| compound | functional | remark | formation energy [eV atom⁻¹] |
|---|---|---|---|
| SiC0.316 glass (density 2.516 g/cm³) | ML-r2SCAN+rVV10 | a learned potential made the glass | 0.25 |
| Ga-Ca-As-Se glass (36 at.% Ca, 14 at.% As and 14 at.% Se, balance Ga) | ML-r2SCAN+rVV10 | a learned potential made the glass | -0.77 |
| indium germanium zinc oxide glass (Ge/(In+Ge+Zn) = 0.16, Zn/(In+Ge+Zn) = 0.13) | ML-r2SCAN+rVV10 | a learned potential made the glass | -1.76 |
| Ge-N-C glass (20 at.% N and 6 at.% C, balance Ge, density 2.216 g/cm³) | ML-r2SCAN+rVV10 | a learned potential made the glass | 0.21 |
| Te-Ag-Al glass (14 at.% Ag and 12 at.% Al, balance Te) | ML-r2SCAN+rVV10 | a learned potential made the glass | -0.06 |
| niobium hafnium aluminum oxide glass (Hf/(Nb+Hf+Al) = 0.29, Al/(Nb+Hf+Al) = 0.15) | ML-r2SCAN+rVV10 | a learned potential made the glass | -3.13 |
| non-crystalline Ta-Si (33 at.% Si, balance Ta) | ML-DFT (r2SCAN) | a learned potential made the glass | -0.28 |
| amorphous Bi67Te33 oxide | ML-r2SCAN+rVV10 | a learned potential made the glass | -1.26 |
| amorphous Si49H51 at 1.896 g/cm³ | ML-r2SCAN+rVV10 | a learned potential made the glass | 0.18 |
| boron magnesium silicon oxide glass (B0.83Mg0.1Si0.07O1.485) | ML-r2SCAN+rVV10 | a learned potential made the glass | -2.61 |
| amorphous C63H37 at 2.510 g/cm³ | ML-r2SCAN+rVV10 | a learned potential made the glass | 0.30 |
| indium tin zirconium oxide glass (In0.78Sn0.18Zr0.04O1.61) | ML-r2SCAN+rVV10 | a learned potential made the glass | -1.86 |
| niobium silicon lanthanum oxide glass (Si/(Nb+Si+La) = 0.31, La/(Nb+Si+La) = 0.1) | ML-r2SCAN+rVV10 | a learned potential made the glass | -2.97 |
| HfSiON glass (26.4 at.% Hf, 11.3 at.% Si, 36.1 at.% O and 26.2 at.% N) | ML-r2SCAN+rVV10 | a learned potential made the glass | -2.62 |
| Al-Te-Sb-Sn glass (23 at.% Te, 10 at.% Sb and 4 at.% Sn, balance Al) | ML-r2SCAN+rVV10 | a learned potential made the glass | -0.11 |
| amorphous Zn94Ti6 oxide | ML-r2SCAN+rVV10 | a learned potential made the glass | -1.68 |